Predictions of a model fitted to DFT for possibly hypothetical materials

When Na2LiBiO3 in P21/m is calculated with ML-r2SCAN, the isotopically pure average lattice thermal conductivity at 300 K (r2SCAN, BTE) is 2.69 W/(m K).
When Li2Sm2MoSO10 in P21/c (calculated at 300 K) is calculated with ML-r2SCAN, the phonon thermal conductivity of the isotopically pure crystal is 2.18 W/(m K).